Task: estimate the ML-r2SCAN+rVV10 result for rhombohedral WHg7As7P6 in R3, no. 146 (remark: without LO-TO splitting).
Answer: highest zone-center phonon frequency 425 cm-1

Task: estimate the ML-r²SCAN result for triclinic CuP4O11 in P-1, no. 2 (remark: without LO-TO splitting).
Answer: highest zone-center phonon frequency 1363 cm-1

Task: estimate the ML-r2SCAN+U result for triclinic V13CdCoNi4O39 in P1, no. 1 (remark: without LO-TO splitting).
Answer: highest zone-center phonon frequency 1028 cm-1

Q: What does ML-r2SCAN+U give for monoclinic Tm2NiGeO6 in P2_1/c, no. 14 (remark: without LO-TO splitting)?
A: The highest zone-center phonon frequency is 687 cm-1.

Q: What does ML-r²SCAN give for tetragonal lanthanum cerium germanide (LaCeGe) in I4/mmm, no. 139 (remark: without LO-TO splitting)?
A: The highest zone-center phonon frequency is 147 cm-1.

Task: estimate the ML-r2SCAN+U result for Al2CrV3O12 in C2/m (remark: without LO-TO splitting).
Answer: highest zone-center phonon frequency 936 cm-1

Q: What does ML-r2SCAN+U give for trigonal CaMgBO6 in P312, no. 149 (remark: without LO-TO splitting)?
A: The highest zone-center phonon frequency is 1226 cm-1.

Task: estimate the ML-r²SCAN result for orthorhombic rubidium sodium gold oxide (RbNa2AuO2) in Pnnm, no. 58 (remark: without LO-TO splitting).
Answer: highest zone-center phonon frequency 606 cm-1